Estimated by a model fitted to DFT

We ran ML-estimated r²SCAN+rVV10 on Nb$_6$C$_5$ (11$\bar{1}$) [C2/m] grown on CaSO$_4$ (001) [Cmcm] (remark: this method failed a lab check: work of separation) and found that its work of separation W$_{sep}$ is 0.82 J m-2.